A fitted model's guesses for possibly hypothetical materials (not simulated directly).

We ran ML-DFT-r2SCAN on SrPd8 (space group I4/mmm) and found that its absorptive part of the interband relative permittivity at 1.25 eV is 30.0.
We ran ML-DFT-r2SCAN on C2H3KN4O4 (space group P2_1/c) and found that its birefringence magnitude is 0.306.
When HgI2(001) [P4_2/nmc] with an Al(111) [Fm-3m] overlayer is calculated with ML-r2SCAN+rVV10 with HSE06 band edges (remark: this method failed a lab check), the φBp is 1.73 eV.
We ran ML-DFT-r2SCAN on Sc2InAl2 (space group Amm2) and found that its negative ratio of transverse to axial strain is 0.223.
We ran ML-DFT-r2SCAN on Hf3GeC2 (space group P63/mmc) and found that its E-modulus is 315 GPa.
We ran ML-r2SCAN+rVV10 on Pt(111) on MgB2(10−11) (aluminium diboride structure) (remark: this method failed a lab check) and found that its θc is 9 °.
When amorphous Al47Ti29Hf15Ge9 oxide is calculated with ML-r2SCAN+rVV10 (remark: a learned potential made the glass), the mean cation coordination number is 5.19.
We ran ML-r2SCAN+rVV10 shifted to the HSE06 gap on C11H7ClGe4O (space group P-1) and found that its birefringence at 589 nm is 0.32.
We ran ML-DFT-r2SCAN on La3Y2Ho6BiO19 (space group P-1) and found that its ΘD is 417 K.
We ran ML-DFT-r2SCAN on YFe5Ga7 (space group Imm2) and found that its unscreened plasma energy (minimum over polarisation directions) is 3.09 eV.
When Cr7Cu2Ru3Rh32 (space group C2/m) is calculated with ML-DFT-r2SCAN, the negative of the ratio of the real to the imaginary part of the permittivity at 633 nm is 0.64.
When LuZr3Mo3N6 (space group Pm-3m) is calculated with ML-DFT-r2SCAN, the net magnetic moment μ is 0.000 Bohr magnetons per atom.